Compound; Space group; Case; Method; VBM depth below vacuum [eV]
tetragonal AgBe2GaS4; I-42m; (102) surface, from the bulk band edges; ML-HSE06; 6.51
monoclinic Lu3RhO6; P21/c; (110) surface, from the bulk band edges; ML-r2SCAN; 4.41
orthorhombic Ba2Sc2O5; Pbam; (110) surface, from the bulk band edges; ML-r2SCAN; 4.32
tetragonal CuAl4As3Te2; I-4m2; (1110) surface, from the bulk band edges; ML-r2SCAN+rVV10; 5.02
triclinic MgCrP2O7; P-1; (001) surface, from the bulk band edges; ML-HSE06; 6.49
LaSb3O9; P-421m; (101) surface, from the bulk band edges; ML-r2SCAN; 7.15
triclinic Rb3MnRh2Sn4O14; P-1; (001) surface, from the bulk band edges; ML-r2SCAN; 2.23
triclinic Nb4Ga3FeO16; P-1; (010) surface, from the bulk band edges; ML-r2SCAN; 7.37
rhombohedral NiSF6; R-3; (11-20) surface, from the bulk band edges; ML-HSE06; 9.24
rhombohedral Fe3RuO6; R3; (10-14) surface, from the bulk band edges; ML-r2SCAN; 5.38
orthorhombic PbCoB3O7; Cmme; (221) surface, from the bulk band edges; ML-HSE06; 7.74
tetragonal Ca2PbO4; I4/mmm; (110) surface, from the bulk band edges; ML-HSE06; 6.91
tetragonal LiNiVO4; P4322; (100) surface, from the bulk band edges; ML-r2SCAN+U; 7.11
monoclinic Ba3Sn2O8; C2; (11-1) surface, from the bulk band edges; ML-r2SCAN+U; 4.41
rhombohedral Ba5Sc2Se7O; R-3; (3-2-12) surface, from the bulk band edges; ML-r2SCAN+rVV10; 4.63
orthorhombic Ba2SnS3; Immm; (001) surface, from the bulk band edges; ML-r2SCAN+rVV10; 3.80
orthorhombic BaSn8O14; Pbam; (100) surface, from the bulk band edges; ML-HSE06; 5.59
tetragonal Ti3Be5C2N10; I41/amd; (100) surface, from the bulk band edges; ML-r2SCAN; 4.98
triclinic CuTaWO7; P-1; (112) surface, from the bulk band edges; ML-HSE06; 8.64
La6MoO12; R-3; (0001) surface, from the bulk band edges; ML-HSE06; 6.36
tetragonal SrCaZn2F8; I4/mcm; (001) surface, from the bulk band edges; ML-HSE06; 9.60
orthorhombic Cu2CdGeS4; Pna21; (100) surface, from the bulk band edges; ML-HSE06; 5.91
trigonal CsLuMo2O8; P-3m1; (10-11) surface, from the bulk band edges; ML-r2SCAN; 7.77
rhombohedral GaRhO3; R-3; (01-12) surface, from the bulk band edges; ML-HSE06; 6.33